According to ML-DFT-r2SCAN, the (100) surface plane of orthorhombic YCuAl3 [Pnma, #62] has a surface energy of 1.45 J m⁻².

At the ML-DFT-r2SCAN level, amorphous Si73Y16Al11 oxynitride with 18% N (remark: a learned potential made the glass) shows a total dielectric constant (electronic + ionic) of 7.24.

According to ML-DFT-r2SCAN, Al4Hf17Nb22Ti57 glass (remark: a learned potential made the glass) has a mass density of 7.19 g/cm^3.

At the ML-r2SCAN+rVV10 level, the (101) surface plane of tetragonal Ca16Si6Pt3Rh [I4/mmm, #139] shows a surface energy of 0.89 J m⁻².